Surrogate-model predictions

orthorhombic IrSi(010) grown on hexagonal Dy(101̄1) | estimated r2SCAN+rVV10 | work of separation per unit area: 3.9 J/m2
TiSi₂(111) (Fddd) grown on cubic InSb(110) | estimated r2SCAN+rVV10 (remark: this method failed a lab check: work of separation) | work of separation per unit area: 0.93 J/m2
hexagonal Ru(0001) grown on 1:2 ordered perovskite Ba₃MgNb₂O₉(112̄0) | estimated r2SCAN+rVV10 (remark: this method failed a lab check: work of separation) | work of separation per unit area: 1.47 J/m2
hexagonal AuSn(0001) grown on bcc Cs(110) | estimated r2SCAN+rVV10 | work of separation per unit area: 0.93 J/m2
NiAl(110)/AlPO₄(101̄2) (berlinite type) interface | estimated r2SCAN+rVV10 (remark: this method failed a lab check: a work of adhesion's change between two substrates) | interface separation energy: 0.73 J/m2
bcc Nb(111) grown on hexagonal LiO(101̄0) | estimated r2SCAN+rVV10 (remark: this method failed a lab check: work of separation) | work of separation per unit area: 5.47 J/m2
hexagonal LaCu₂(101̄1) grown on rock-salt NdTe(100) | estimated r2SCAN+rVV10 | work of separation per unit area: 1.31 J/m2
hexagonal MoN(101̄0) grown on L12 ScRh₃(100) | estimated r2SCAN+rVV10 | work of separation per unit area: 4.63 J/m2
bcc V(111) grown on fcc Cu(111) | estimated r2SCAN+rVV10 | work of separation per unit area: 3.39 J/m2
orthorhombic FeAl₃Si₂(110) grown on delafossite PtCoO₂(0001) | estimated r2SCAN+rVV10 | work of separation per unit area: 6.01 J/m2
hexagonal MgB₂(0001) grown on hexagonal MoTe₂(0001) | estimated r2SCAN+rVV10 (remark: this method failed a lab check: work of separation) | work of separation per unit area: 0.63 J/m2
tetragonal TaO₂(100) grown on cubic PbS(100) | estimated r2SCAN+rVV10 (remark: this method failed a lab check: work of separation) | work of separation per unit area: 0.48 J/m2